- BaF2 (111) [Fm-3m]/K3Sb (0001) [P63/mmc] stack: ML-r2SCAN+rVV10 (remark: this method failed a lab check) W_sep 0.28 J/m^2
- AlSb (001) covered by NbB2: ML-r2SCAN γ_int 1.36 J/m^2
- LuVO4 in I41/amd, Ho on Lu's site: ML-r2SCAN with HSE06 band edges (remark: further charges may be stable; 4f levels left out) acceptor ionization energy (0/-) 4.69 eV
- (001) monoclinic FeGe surface: ML-RPBE RPBE adsorption energy of CH3 0.63 eV
- CoSi2 (110) [Fm-3m]/Ca2PI (0001) [R-3m] stack: ML-r2SCAN+rVV10 (remark: this method failed a lab check) W_sep 0.23 J/m^2
- amorphous Si13.3Al13Zr10.8O53.5N9.4: ML-r2SCAN+rVV10 (remark: a learned potential made the glass) density 3.64 g/cm3
- (101) monoclinic Ac2S3 surface in P2, from the bulk band edges: ML-HSE06 VBM depth below vacuum 5.88 eV
- amorphous Sn₀.₄₅Zn₀.₂₉Al₀.₂₆O₁.₅₈: ML-r2SCAN+rVV10 (remark: a learned potential made the glass) density 5.63 g/cm3
- GaAs/In0.375Al0.625As on InP(001): ML-HSE06 with spin–orbit coupling (remark: this method failed a lab check) valence band offset E_v(GaAs) − E_v(In0.375Al0.625As) 0.47 eV
- Pd (111) [Fm-3m]/InSb (111)A [F-43m]: ML-r2SCAN+rVV10 with HSE06 band edges (remark: this method failed a lab check) electron barrier height -0.01 eV
- orthorhombic Mn2SeO6 in Pnma: ML-r2SCANh ε_inf 4.43
- amorphous Si26.8Al7Pb1O65.2: ML-r2SCAN+rVV10 (remark: a learned potential made the glass) formation energy E_f -2.97 eV per atom